AlNi6Ge (P4/mmm) was studied in ML-r²SCAN, where its maximum Drude plasma frequency equals 2.91 eV.
Within ML-r²SCAN, Al5InGa4 (Pm) is found to have a maximum Drude plasma frequency of 9.59 eV.